The ML-estimated compression modulus of hexagonal SbGeBr (P6₃mc) takes the value 23 gigapascals.